Rough figures, taken from calculations and perturbed at random.

This section concerns a defect pair of a native N interstitial and O replacing N in w-aluminum nitride (remark: O_N–N_i(+2) is lower with its parts further apart; the host may rearrange around O_N–N_i(+2); the host may rearrange around O_N–N_i(+1)), whose transition level ε(+2/+1) measured from the VBM in approximate PBE0 is 0.9 eV.
The approximate r2SCAN+rVV10 data give the W_sep for an orthorhombic PtO2(010)/rhombohedral CaPdF6(12-32) stack as about 0.49 J/m².
In this work, the ΔE_seg (In0.5Ga0.5P bulk → interface) for Be in place of Al, Ga or In at the interface of In0.5Al0.5P on In0.5Ga0.5P(001) (0.78×10¹⁴ per cm²) at the approximate r2SCAN meta-GGA level is 0.02 eV.
Question: For a defect pair of Hf replacing Zr and Ca replacing Zr in monoclinic zirconium oxide (remark: the host may rearrange around Ca_Zr–Hf_Zr(0); the host may rearrange around Ca_Zr(0)), what is the pair binding energy (> 0 is attractive) for Ca_{Zr}⁰ + Hf_{Zr}⁰ ⇌ (Ca_{Zr}-Hf_{Zr})⁰ in approximate r2SCAN meta-GGA? Answer: 0.07 eV.
The short answer is that the approximate HSE06 hybrid DFT pair binding energy (> 0 is attractive) for neutral pair from neutral constituents for a defect pair of W replacing Hf and Lu replacing Hf in baddeleyite-type hafnium dioxide is 3.10 eV.
The table lists the approximate r2SCAN+rVV10 with HSE06 band edges valence band step from the substrate to the film for the cubic Ge(100)/monoclinic As2Te3(100) heterojunction as 0.14 eV.
For a monoclinic Li3TaO4(001)/tetragonal Sr4P2O(110) stack, we find the approximate r2SCAN+rVV10 W_sep to be about 1.4 J/m².
The valence band step from the substrate to the film obtained with approximate r2SCAN+rVV10 with HSE06 band edges for the cubic Ge(110)/orthorhombic Sb2S3(100) heterojunction is 1.9 eV.
The approximate r2SCAN (VASP, grain ang: 14, mesh ang: 45, relaxed ang: 9) functional places the segregation energy per point defect for a Σ11(113) GB in Co with substitutional P at the compressed site at about 0.06 eV.
If approximate LDA (VASP, on a learned potential's structure, mesh ang: 32) is used for a Σ7(123) grain boundary in Ir with Si at interstitial site 2 and C at interstitial site 3, the resulting segregation energy per point defect is about -0.71 eV.
In approximate r2SCAN meta-GGA, the energy at the top of the highest solute-atom jump associated with vacancy-mediated Re diffusion on the Ru sublattice in hcp ruthenium metal is about 2.3 eV.
Property: transition level ε(+1/−1) measured from the VBM; system: a defect pair of Si at a substitutional site and P at a substitutional site in C (carbon) (#227); approximate r2SCAN meta-GGA value: 4.22 eV.
The entry for the cubic Lu2O3(100)/cubic SrO(100) heterojunction records the approximate r2SCAN+rVV10 with HSE06 band edges valence band step from the substrate to the film as -0.7 eV.
For As on Ge's site next to N on Ge's site in diamond-cubic Ge (Fd-3m), the pair binding energy (> 0 is attractive) for neutral pair from neutral constituents expected from approximate HSE06 hybrid DFT is about 2.0 eV.
The valence band step from the substrate to the film obtained with approximate r2SCAN+rVV10 with HSE06 band edges for the tetragonal Ga2AsP(100) [zincblende (110)]/monoclinic Al2O3(100) heterojunction is about 2.42 eV.
